Estimates for ideal, clean interfaces

{"compound": "KCl(110)–Zr(0001) interface", "method": "ML-predicted r2SCAN+rVV10", "remark": "this method failed a lab check: a work of adhesion's change between two substrates", "work of separation [J/m²]": 0.9}
{"compound": "cubic V₃Ge(111)/hexagonal Hf(10-11)", "method": "ML-predicted r2SCAN+rVV10", "work of separation [J/m²]": 4.1}